# Estimates from a network trained on simulations for known or invented materials

ML-DFT (r2SCAN) gives Ce2Te4O11 (space group C2/c) a vibrational Helmholtz free energy at 1000 K of -277 meV per atom. ML-DFT (r2SCAN) gives Ca6Al2Zn2Ir2O15 (space group P-1) a vibrational Helmholtz free energy at 1000 K of -226 meV per atom. ML-DFT (r2SCAN) predicts that MnRuO4 (space group R3m) has a vibrational Helmholtz free energy at 1000 K of -164 meV per atom. ML-DFT (r2SCAN) gives Sr3AlHfTaO9 (space group P3m1) a vibrational Helmholtz free energy at 1000 K of -246 meV per atom. ML-r2SCAN+rVV10 predicts that Sr2OSe (space group R-3m) has a vibrational Helmholtz free energy at 1000 K of -400 meV per atom. ML-DFT (r2SCAN) predicts that GdZnAsO (space group R-3m) has a vibrational Helmholtz free energy at 1000 K of -365 meV per atom. ML-r2SCAN+U predicts that Cs4Mn4BeF14 (space group Immm) has a vibrational Helmholtz free energy at 1000 K of -350 meV per atom. ML-DFT (r2SCAN) gives NdMgGe2 (space group I41/amd) a vibrational Helmholtz free energy at 1000 K of -418 meV per atom. ML-DFT (r2SCAN) predicts that NiB4O7 (space group Pmn21) has a vibrational Helmholtz free energy at 1000 K of -34 meV per atom. ML-r2SCAN+rVV10 gives Ba3Te2Se (space group P-3m1) a vibrational Helmholtz free energy at 1000 K of -553 meV per atom. ML-DFT (r2SCAN) gives BaSr3CaGe2Ru2 (space group I-4m2) a vibrational Helmholtz free energy at 1000 K of -496 meV per atom. ML-r2SCAN+rVV10 predicts that P2S (space group P1) has a vibrational Helmholtz free energy at 1000 K of -295 meV per atom. ML-DFT (r2SCAN) gives Li2Zr7S9 (space group P3m1) a vibrational Helmholtz free energy at 1000 K of -304 meV per atom. ML-DFT (r2SCAN) predicts that HoBi2O4Br (space group P4/mmm) has a vibrational Helmholtz free energy at 1000 K of -328 meV per atom. ML-DFT (r2SCAN) gives KMoSbO5 (space group P21/c) a vibrational Helmholtz free energy at 1000 K of -285 meV per atom. ML-DFT (r2SCAN) gives Cs4TlIr2BrO13 (space group P212121) a vibrational Helmholtz free energy at 1000 K of -336 meV per atom.